Estimates for ideal, clean interfaces

ML-predicted r2SCAN+rVV10 predicts that ZnCl2 (010) [Pna2_1] covered by ScNiBi (110) [F-43m] has a work of separation of 1.2 J/m².
ML-predicted r2SCAN+rVV10 gives Si (110) [Fd-3m] covered by YB2 (11-20) [P6/mmm] (remark: this method failed a lab check: work of separation) a work of separation of 3.23 J/m².
ML-predicted r2SCAN+rVV10 gives Li2Se (110) [Fm-3m] covered by La2Zr2O7 (110) [Fd-3m] a work of separation of 0.63 J/m².
ML-predicted r2SCAN+rVV10 predicts that Mg2Ge (110) [Fm-3m] covered by HfRu (110) [Pm-3m] (remark: this method failed a lab check: work of separation) has a work of separation of 2.98 J/m².
ML-predicted r2SCAN+rVV10 predicts that ThTe (111) [Pm-3m] covered by Pd20Te7 (11-20) [R-3] has a work of separation of 3.36 J/m².
ML-predicted r2SCAN+rVV10 gives ThIr5 (10-10) [P6/mmm] covered by V6C5 (0001) [P3_112] a work of separation of 4.78 J/m².
ML-predicted r2SCAN+rVV10 predicts that Pm-3m MgAu(110) on I-42d CuGaSe2(110) (remark: this method failed a lab check: work of separation) has a work of separation of 1 J/m².
ML-predicted r2SCAN+rVV10 gives NaTmS2 (10-14) [R-3m] covered by SrNbO3 (100) [Pnma] (remark: this method failed a lab check: work of separation) a work of separation of 1.71 J/m².
ML-predicted r2SCAN+rVV10 gives NiSi (001) [Pnma] covered by TiSi (210) [Pnma] a work of separation of 3.27 J/m².
ML-predicted r2SCAN+rVV10 gives KI (100) [Fm-3m] covered by ZrSi2 (010) [Cmcm] (remark: this method failed a lab check: work of separation) a work of separation of 0.54 J/m².
ML-predicted r2SCAN+rVV10 gives LiZn (100) [Fd-3m] covered by NbN (100) [Fm-3m] a work of separation of 2.03 J/m².
ML-predicted r2SCAN+rVV10 predicts that SrTl (111) [Pm-3m] covered by MoO2 (101) [P4_2/mnm] has a work of separation of 1.99 J/m².
ML-predicted r2SCAN+rVV10 gives Fm-3m Rh(111) on Pnma Fe3C(110) a work of separation of 5.16 J/m².
ML-predicted r2SCAN+rVV10 predicts that CaAgAs (0001) [P-62m] covered by GeSb2Te4 (0001) [R-3m] has a work of separation of 0.58 J/m².
ML-predicted r2SCAN+rVV10 predicts that LiF (100) [Fm-3m] covered by ZnAl2O4 (110) [Fd-3m] has a work of separation of 0.75 J/m².
ML-predicted r2SCAN+rVV10 gives ZnSe (110) [F-43m] covered by BaNiO3 (11-20) [P6_3/mmc] a work of separation of 0.54 J/m².
ML-predicted r2SCAN+rVV10 predicts that CuAu (001) [P4/mmm] covered by V (100) [Im-3m] has a work of separation of 4.75 J/m².
ML-predicted r2SCAN+rVV10 gives Pm-3m NdZn(110) on P63/mmc Ru(10-10) a work of separation of 3.84 J/m².
ML-predicted r2SCAN+rVV10 gives DyCl3 (010) [Cmcm] covered by Ti2GaC (0001) [P6_3/mmc] (remark: this method failed a lab check: work of separation) a work of separation of 1.65 J/m².
ML-predicted r2SCAN+rVV10 gives P63/mmc Be(10-11) on I4/mmm Bi2O2Se(101) (remark: this method failed a lab check: work of separation) a work of separation of 0.78 J/m².
ML-predicted r2SCAN+rVV10 gives Ba2ZrS4 (001) [I4/mmm] covered by BAs (110) [F-43m] a work of separation of 0.74 J/m².
ML-predicted r2SCAN+rVV10 predicts that Pm-3m NbO(100) on Im-3m Cr(111) has a work of separation of 3.59 J/m².
ML-predicted r2SCAN+rVV10 predicts that Fm-3m TaN(100) on P6/mmm FeSn(0001) has a work of separation of 2.9 J/m².
ML-predicted r2SCAN+rVV10 predicts that MoC (11-20) [P-6m2] covered by ScSi (111) [Cmcm] has a work of separation of 3.8 J/m².